Crystal & Space group & Functional & Volume [Å³ per atom] \\
\hline
Re3Ge5 & Cmcm & ML-r2SCAN meta-GGA & 15.5 \\
Zr2LaAg5 & I4/mmm & ML-r2SCAN meta-GGA & 20.9 \\
Mn6Fe26Co6B15Rh3 & P1 & ML-r2SCAN meta-GGA & 10.02 \\
Nd3Dy & P6_3/mmc & ML-r2SCAN meta-GGA & 35.1 \\
Na4U2TePd4S7 & Cmm2 & ML-r²SCAN+rVV10 & 21.2 \\
PoSO2 & Pm & ML-r²SCAN+U & 18.6 \\
MgAlPO & Cmc21 & ML-r²SCAN+rVV10 & 15.4 \\
SrScO(BO3) & Pnma & ML-r²SCAN+U & 12.5 \\
Ta2Cr7FeSi3P3 & P1 & ML-r2SCAN meta-GGA & 13.2 \\
Ba2ScSe3 & C2/m & ML-r²SCAN+rVV10 & 29.8 \\
Ce3MoO6 & Imma & ML-r²SCAN+U+rVV10 & 15.3 \\
InScO3 & P6_3/mmc & ML-r2SCAN meta-GGA & 12.6 \\